Machine-learning estimates, not calculations

crystal	method	remark	result
WC-type MoP(10-11)/cubic AuZn(100) interface	ML-estimated r²SCAN+rVV10	-	work of separation (WoS) 3.02 J/m²
cubic BAs(110)/trigonal ZrSe2(0001) interface	ML-estimated r²SCAN+rVV10	-	work of separation (WoS) 0.31 J/m²
trigonal Sb2Te(0001)/tetragonal TiAl3(101) interface	ML-estimated r²SCAN+rVV10	-	work of separation (WoS) 1.43 J/m²
wurtzite-derived Mg2PN3(100)/rhombohedral CdCN2(01-12) interface	ML-estimated r²SCAN+rVV10	-	work of separation (WoS) 1.24 J/m²
orthorhombic FeAl3Si2(100)/trigonal Te(10-10) interface	ML-estimated r²SCAN+rVV10	this method failed a lab check: work of separation	work of separation (WoS) 0.82 J/m²
cubic IrP3(100)/tetragonal Rb2HgO2(001) interface	ML-estimated r²SCAN+rVV10	-	work of separation (WoS) 0.29 J/m²
orthorhombic Pd7Se4(110)/hexagonal Ta4AlC3(0001) interface	ML-estimated r²SCAN+rVV10	-	work of separation (WoS) 3.84 J/m²
tetragonal PdHg(101)/orthorhombic Sr2Sn(001) interface	ML-estimated r²SCAN+rVV10	this method failed a lab check: work of separation	work of separation (WoS) 1.45 J/m²
body-centered tetragonal In(101)/cubic V3Ge(111) interface	ML-estimated r²SCAN+rVV10	-	work of separation (WoS) 2.79 J/m²
V-terminated 211 MAX-structured V2AlC(0001)–Hf(0001) interface	ML-estimated r²SCAN+rVV10	this method has passed no lab check, and failed one on pairs that react	interfacial cleavage energy 4.46 J/m²
anti-rutile-structured Ti2N(110)–Pb(001) interface	ML-estimated r²SCAN+rVV10	this method has passed no lab check, and failed one on pairs that react	interfacial cleavage energy 2.15 J/m²
I4/mmm In(101) on Pm-3m ErMg(100)	ML-estimated r²SCAN+rVV10	-	work of separation (WoS) 2.29 J/m²
CsCl-type YbPd(110)/hexagonal VP(10-10) interface	ML-estimated r²SCAN+rVV10	-	work of separation (WoS) 2.09 J/m²
rhombohedral B(11-20)/tetragonal BaTiO3(110) interface	ML-estimated r²SCAN+rVV10	-	work of separation (WoS) 2.01 J/m²
L12 Ni3Si(110)/cubic BaSnO3(110) interface	ML-estimated r²SCAN+rVV10	this method failed a lab check: work of separation	work of separation (WoS) 2.31 J/m²
CsCl-type TmTl(100)/monoclinic NdSe2(100) interface	ML-estimated r²SCAN+rVV10	this method failed a lab check: work of separation	work of separation (WoS) 1.97 J/m²
α-Pt2Si(112)/cubic SrF2(111) interface	ML-estimated r²SCAN+rVV10	this method failed a lab check: work of separation	work of separation (WoS) 0.44 J/m²
η′-Cu6Sn5(100)/cubic LaSn3(100) interface	ML-estimated r²SCAN+rVV10	-	work of separation (WoS) 1.52 J/m²
hexagonal NdGa2(10-12)/cubic SrHg(100) interface	ML-estimated r²SCAN+rVV10	-	work of separation (WoS) 1.75 J/m²
hexagonal AuSn(10-10)/cubic YSe(100) interface	ML-estimated r²SCAN+rVV10	-	work of separation (WoS) 1.05 J/m²
Pm-3m TbHg(111) on Im-3m Na(110)	ML-estimated r²SCAN+rVV10	-	work of separation (WoS) 0.96 J/m²
hexagonal InGaO3(0001)/cubic Xe(111) interface	ML-estimated r²SCAN+rVV10	-	work of separation (WoS) 0.17 J/m²
C2/m Ni3Sn4(20-1) on Pm-3m NiAl(110)	ML-estimated r²SCAN+rVV10	-	work of separation (WoS) 2.61 J/m²
hexagonal TaB2(0001)/cubic CdTe(111)B interface	ML-estimated r²SCAN+rVV10	this method failed a lab check: work of separation	work of separation (WoS) 2.52 J/m²